Formula & Symmetry & System & Theory & Remark & Result \\
\hline
1L-GaSe/ZrN (100) interface & - & - & ML-r2SCAN+rVV10 with HSE06 band edges & this method failed a lab check & Φ$_{Bn}$ 0.5 eV \\
Pm-3m Ti3AlN(111) on Fm-3m NaF(100), fit 2 & - & - & ML-r2SCAN+rVV10 with HSE06 band edges & this method failed a lab check & Φ$_{Bn}$ 1.9 eV \\
MgC2O4 & Pmna & C vacancy, in the growth that favours it most & ML-r2SCAN with HSE06 band edges & further charges may be stable & formation energy for E$_F$ in the middle of the band gap 3.7 eV \\
orthorhombic NaSb & P2$_1$2$_1$2$_1$ & oxygen on the antimony site (OSb) & ML-r2SCAN with HSE06 band edges & further charges may be stable & (0/−) defect level above the top of the valence band 0.3 eV \\
triclinic CaZrB$_2$O$_6$ & P-1 & - & ML-HSE06 hybrid DFT & - & high-frequency relative permittivity 3.1 \\
Pr2GeAs & Cmcm & (010) surface & ML-r2SCAN meta-GGA & - & E$_{vac}$ − E$_F$ 3.6 eV \\
rhombohedral GaCsSbH & R3m & - & ML-r2SCAN+rVV10 & - & estimated band gap 1.1 eV \\
Ca7MgCo8O24 & P-1 & - & ML-r2SCAN+U & - & effective mass (holes) 5 m0 \\